Read every value below as a machine-learned estimate of what the stated method would give, not as a calculation or measurement. Some random noise has been added.

Checked the ML-estimated hybrid DFT (HSE06) binding energy (neutral defects, positive if bound) for the N-Cr pair (N_Si–Cr_i) in zinc-blende SiGe (ordered alloy phase) and got 2.84 eV.
For the interface segregation energy of the palladium interstitial where PtSn₂ meets Si(100) (remark: an idealized interface), ML-estimated DFT (r2SCAN) yields -1.77 eV.
Result for Sr on Si's site next to interstitial Na in diamond cubic Si (Fd-3m), ML-estimated hybrid DFT (HSE06) level, binding energy (neutral defects, isolated defects minus complex): 2.4 eV.
The ML-estimated DFT (r2SCAN) data give the segregation energy per dopant atom for the Rh₂Si (Co2Si type)/Si(110) interface with a single nitrogen interstitial (remark: an idealized interface) as -1.8 eV.
The value we adopt for the ML-estimated DFT (r2SCAN) relaxed work of separation (cost per unit area of detaching the film, with the impurity on the more favourable face) of a film of Ag(111) on rock salt-type VN(001) with 1.00 ML of carbon at the interface (remark: not checked against measurements) is 0.3 J m⁻².
